These calculated values have been blurred a little, so none is exact

[approximate r2SCAN] NiSi (space group Pnma), Cr hopping via vacancies, orthorhombic, on Ni's site, paired with a vacancy of Ni: long-range migration barrier (along [0 1 0]) = 2.6 eV